| formula | space group | system | functional | remark | result |
|---|---|---|---|---|---|
| orthorhombic K$_{4}$RbBr$_{5}$ | Immm | (121) slab, from the bulk band edges | ML-HSE | - | ionization energy 6.61 eV |
| tetragonal Zn$_{2}$GeCN$_{4}$ | I$\bar{4}$ | - | ML-r²SCAN | - | bulk modulus 162 GPa |
| Si$_{0.6}$Li$_{0.4}$O$_{0.852}$N$_{0.365}$ glass | - | - | ML-r2SCAN with HSE06's shift | a learned potential made the glass; this method failed a lab check | predicted Tauc gap 5.62 eV |
| cubic FeCo(110)/cubic TmAu(110) interface | - | - | ML-r2SCAN+rVV10 | this method failed a lab check | work of separation 3.21 J/m² |
| monoclinic In$_{6}$Ta$_{8}$La$_{6}$Ge$_{11}$ | C2/m | - | ML-r2SCAN, quasi-harmonic to first order | - | mean linear thermal expansion at 300 K by r2SCAN 9.5 10⁻⁶/K |
| AlGaN$_{2}$(10$\bar{1}$0) contacted by TaPt$_{3}$ | - | - | ML-r²SCAN | - | interface energy 1.80 J/m² |
| orthorhombic SnLi$_{2}$S$_{3}$ | Cmc2$_{1}$ | - | ML-r²SCAN | - | electronic permittivity 4.39 |
| cubic In$_{2}$CuO$_{4}$ | Fd$\bar{3}$m | - | ML-HSE | - | electronic permittivity 4.34 |
| orthorhombic AlHfSc | Cmmm | - | ML-r²SCAN | - | formation energy -0.27 eV/atom |
| CaMg(TeO3)2 | P21/c | - | ML-r²SCAN | - | predicted band gap 3.65 eV |
| Ca4LaZn5 | P-62m | - | ML-r²SCAN | - | bulk modulus 36.9 GPa |
| tetragonal Co$_{5}$B$_{3}$ | I4/mcm | (105) slab | ML-RPBE | - | adsorption energy of O by RPBE -0.53 eV |
| tetragonal Pd$_{3}$FeSc$_{4}$ | P4/mmm | (113) slab | ML-RPBE | - | adsorption energy of CH3 by RPBE 0.28 eV |
| triclinic SnRb$_{2}$S$_{2}$Se | P$\bar{1}$ | - | ML-r2SCAN+rVV10 | - | mean electron effective mass 0.46 m_e |
| Pt(111)/ζ-Fe2N-type W$_{2}$C(101) interface | - | - | ML-r2SCAN+rVV10 | this method failed a lab check | work of separation 4.42 J/m² |
| TiNi4Ag | F-43m | (111) surface | ML-r2SCAN+rVV10 | - | work function 4.85 eV |
| RbErS2 | R-3m | - | ML-r2SCAN+rVV10 | 4f levels left out | predicted band gap 2.64 eV |
| rhombohedral TePdNO$_{3}$ | R3m | temperature: 300 | ML-r²SCAN | - | mean lattice thermal conductivity with one isotope of each element at 300 K by the Boltzmann equation in r2SCAN 3.3 W/(m K) |
| triclinic NbTiBiO$_{6}$ | P1 | - | ML-HSE | - | predicted band gap 3.71 eV |
| Ca7Pm5Tl2Sn2C4 | P2/m | (001) surface | ML-r2SCAN+rVV10 | - | surface energy 0.97 J/m2 |
| orthorhombic CaTlCsO$_{3}$ | Cmcm | (170) slab | ML-r²SCAN | - | surface energy 0.48 J/m2 |
| crystalline Ru$_{3}$Ir in contact with ZrO$_{2}$ | - | - | ML-r²SCAN | a learned potential made the glass | unrelaxed work of separation 1.62 J/m² |
| ZrGa2 on N-terminated diamond(001) | - | - | ML-r2SCAN with HSE06 band edges | this method failed a lab check | electron barrier 3.33 eV |
| Y(0001) on Ca-ended CaZrO3(010) (orthorhombic perovskite structure) | - | - | ML-r2SCAN+rVV10 | this method failed a lab check | work of separation 1.55 J/m² |